Estimated by a model fitted to DFT

crystal & functional & remark & ideal work of separation [J m-2] \\
\hline
Ca₄Bi₂O(001) on Ag₂GeS₃(100) & ML-r2SCAN+rVV10 & - & 0.95 \\
MoP(101̄1) on hexagonal NbN(101̄0) & ML-r2SCAN+rVV10 & - & 2.63 \\
YGe₃(010) on Nb₂C(100) & ML-r2SCAN+rVV10 & - & 3.28 \\
CoAl(110) on MgMoN₂(0001) & ML-r2SCAN+rVV10 & this method failed a lab check: work of separation & 2.06 \\
TaB(001) on DyH₂(111) & ML-r2SCAN+rVV10 & - & 2.68 \\
Im-3m Li(110) on I4/mcm Zr2Si(001) & ML-r2SCAN+rVV10 & - & 1.89 \\
NbAs(001) on Hf₂N₂S(011̄1) & ML-r2SCAN+rVV10 & this method failed a lab check: work of separation & 2.51 \\
AgGaS₂(101) on Ca₂SnO₄(111) & ML-r2SCAN+rVV10 & - & 1.27 \\